Estimates, from a fitted model

Columns: ML-estimated bandgap [eV]; ML-estimated thermal conductivity [W/(m K)]
Cd3AsS4Br0.96Ti0.04, 2.51 0.75
RbYCdSe3, 2.53 1.09
Na0.5GePb1.73In0.02S4, 2.06 0.62
Ag3S3Yb, 1.47 0.56
TlSmHgTe3, 1.00 0.452
BaBeSnS4, 3.01 1.36
Ga2Ni0.97Cu0.03O4, 3.69 6.3
trigonal Gd2Se0.3S0.7O2 (No. 164), 3.98 4.12
Ba2Zn2Sb2O, 0.76 1.23
KSmSnSe4, 1.88 0.90
In1.8Cu0.26Se2.74, 1.16 1.87
BeIn2Te4, 1.51 2.10
Na2HClO, 5.73 2.50
GaS0.3Se0.7, 2.24 9.0
RbAlSiSe4, 3.32 0.95
Al0.77Ga0.23N, 5.25 30.4
CuGa0.83In0.17Te2, 1.24 3.96
monoclinic Cu2HgSnSe2O2 (No. 5), 0.82 1.24
Cs2PtCl5.8Br0.2, 2.14 0.63
rhombohedral Co0.4Ni0.6CO3 (No. 167), 3.84 4.89
iron dihydride, 2.41 21.1
Cs3Sb0.2Bi1.8Cl9, 3.04 0.298
NdZnAsS, 1.36 2.02
K2Cd3IrI12, 2.37 0.392
SbOI0.95Br0.05, 2.20 1.22
K6Cd0.5Zn0.5Te4, 2.58 0.84
Bi3GaGe2Se8, 0.78 0.61
Ni2Ge3O8, 3.81 6.8
Cu1.3Li0.7As2O7, 3.01 3.73
K2NbAgSe4, 2.15 0.79
monoclinic Ga1.94Cu0.06O3 (No. 12), 4.43 12.2
NaYRe0.15Te3.85O10, 3.17 1.28